Values estimated by a neural network for real and hypothetical materials.

| formula | functional | remark | low-frequency dielectric constant |
|---|---|---|---|
| amorphous H37Si37C26 at 2.086 g/cm³ | ML-r2SCAN | a learned potential made the glass | 7.37 |
| amorphous Hf73Co18La9 oxide | ML-r2SCAN | a learned potential made the glass | 19.4 |